README: all listed values are machine-learned estimates of what the stated method would give and should not be cited as calculations or measurements. Some random noise has been added.

At the ML-HSE06 level, the total binding energy (neutral cluster relative to all its separate neutral parts, positive if bound) for a single N2SeV defect in Si (silicon) is about 7.6 eV.
For the binding energy E_b for neutral pair from neutral constituents (positive if bound) of a Li–Li defect pair (Li_i–Li_i) in diamond cubic elemental silicon, ML-HSE06 yields 0.68 eV.
Going by ML-HSE06, the overall cluster binding energy (all species neutral, positive when more stable than the fully separated parts) for the BZn3V complex in Si should be 5.40 eV.
Turning to the defect in germanium (Ge) made by adding interstitial lithium to a complex of one vacancy and three B on adjoining lattice sites, the ML-HSE06 incremental binding energy (separate cluster and interstitial minus the combined complex, all neutral) amounts to 1.9 eV.
The short answer is that the ML-HSE06 total binding energy (energy released on assembling the neutral cluster from isolated neutral defects) for a dopant-vacancy complex of composition TeN2V in Si (elemental silicon) is about 7.57 eV.
In ML-HSE06, the binding energy (positive if they attract) (between neutral defects) associated with a Cu–F defect pair (Cu_Ge–F_i) in germanium is 1.01 eV.
According to ML-HSE06, the association energy (neutral defects, energy cost of separating the pair) for Pt on Si's site next to Ta on Si's site in diamond cubic Si (Fd-3m) equals 2.0 eV.
